Estimated by a model fitted to DFT

At the estimated r2SCAN+rVV10 level, tetragonal CaMoO4(001) on cubic MgTe2(100) shows a work of separation of 0.3 J/m². According to estimated r2SCAN+rVV10, Ia-3 Gd2O3(110) on Pnna GeAsSe(001) has a work of separation of 0.6 J/m². According to estimated r2SCAN+rVV10, hexagonal TiB2(10-11) on hexagonal ScTe(10-10) has a work of separation of 1.3 J/m². At the estimated r2SCAN+rVV10 level, tetragonal TiGa3(112) on orthorhombic ZnSiN2(010) (remark: this method failed a lab check: work of separation) shows a work of separation of 2.2 J/m².